orthorhombic GaLa2NaS5 (space group No. 36), (110) slab, from the bulk band edges / ML-hybrid DFT (HSE06) / ionization energy: 5.93 eV
rhombohedral scandium iodide (ScI3) (space group No. 148), (10-11) slab, from the bulk band edges / ML-hybrid DFT (HSE06) / ionization energy: 6.94 eV
orthorhombic Ga3LaO6 (space group No. 60), (100) slab, from the bulk band edges / ML-hybrid DFT (HSE06) / ionization energy: 7.02 eV
CaBi2F8 (space group C2/m), (110) surface, from the bulk band edges / ML-hybrid DFT (HSE06) / ionization energy: 8.04 eV
monoclinic BaPSbSn (space group No. 9), (010) slab, from the bulk band edges / ML-hybrid DFT (HSE06) / ionization energy: 3.89 eV
tetragonal Cs3NbTe4 (space group No. 132), (111) slab, from the bulk band edges / ML-r2SCAN+rVV10 / ionization energy: 4.18 eV
triclinic ordered Zn0.5Cd0.5Te0.6S0.4 (space group No. 2), (001) slab, from the bulk band edges / ML-hybrid DFT (HSE06) / ionization energy: 5.64 eV
hexagonal silver gallium oxide (AgGaO2) (space group No. 194), (10-10) slab, from the bulk band edges / ML-hybrid DFT (HSE06) / ionization energy: 6.51 eV
tetragonal barium magnesium tungstate (Ba2MgWO6) (space group No. 87), (121) slab, from the bulk band edges / ML-hybrid DFT (HSE06) / ionization energy: 6.92 eV
GaN (space group Fm-3m), (210) surface, from the bulk band edges / ML-hybrid DFT (HSE06) / ionization energy: 6.05 eV
C12H7Br3O (space group P-1), (101) surface, from the bulk band edges / ML-hybrid DFT (HSE06) / ionization energy: 6.26 eV
orthorhombic GeSSi (space group No. 17), (101) slab, from the bulk band edges / ML-DFT (r2SCAN) / ionization energy: 5.35 eV
orthorhombic AgCl3Rb2 (space group No. 62), (112) slab, from the bulk band edges / ML-hybrid DFT (HSE06) / ionization energy: 6.22 eV
RbAlI4 (space group P21/c), (001) surface, from the bulk band edges / ML-r2SCAN+rVV10 / ionization energy: 6.52 eV
orthorhombic Ca5Mg5N14Nb4 (space group No. 33), (100) slab, from the bulk band edges / ML-hybrid DFT (HSE06) / ionization energy: 4.44 eV
monoclinic C10H11CrNO2 (space group No. 11), (201) slab, from the bulk band edges / ML-hybrid DFT (HSE06) / ionization energy: 5.94 eV
monoclinic Cs3F26In3Pd7 (space group No. 15), (001) slab, from the bulk band edges / ML-hybrid DFT (HSE06) / ionization energy: 7.05 eV
monoclinic F5MgTi (space group No. 15), (010) slab, from the bulk band edges / ML-hybrid DFT (HSE06) / ionization energy: 7.00 eV
rhombohedral C2CaNiO6 (space group No. 148), (0001) slab, from the bulk band edges / ML-hybrid DFT (HSE06) / ionization energy: 7.49 eV
PbMg39O40 (space group P-1), (1-10) surface, from the bulk band edges / ML-hybrid DFT (HSE06) / ionization energy: 4.27 eV
triclinic Ca3F26Pd3S (space group No. 1), (010) slab, from the bulk band edges / ML-DFT (r2SCAN) / ionization energy: 9.37 eV
monoclinic LaMnOP (space group No. 4), (100) slab, from the bulk band edges / ML-DFT (r2SCAN) / ionization energy: 3.68 eV
trigonal barium copper niobate (Ba3CuNb2O9) (space group No. 164), (0001) slab, from the bulk band edges / ML-DFT (r2SCAN) / ionization energy: 4.11 eV
orthorhombic ordered Ba3In0.5Ga0.5As3 (space group No. 64), (100) slab, from the bulk band edges / ML-hybrid DFT (HSE06) / ionization energy: 3.30 eV